Estimates, from a fitted model

compound | ML-estimated room-temperature thermal conductivity [W/(m K)]
B₅S₇: 9.6
PrRhS₃: 2.35
Al2ZnBr2Cl6: 0.81
CsLi₅Te₃: 1.60
Hf2Te3S13: 1.25
TlB3In2Se8: 0.80
Rb₂HfZr₃O₉: 2.66
MgNaAsSe₃: 0.90
K4Eu3F13: 2.49
La₃HfAgO₇: 1.42
BaGa2SnS6 (R3): 0.90
Cs₂SrZn₄: 8.5
Fe₂Ga₃: 2.91
Ba₆Ti₂Fe₃Ag₃O₁₆: 1.57
AgIn5O8: 6.6
Nd2Ge2O7: 2.21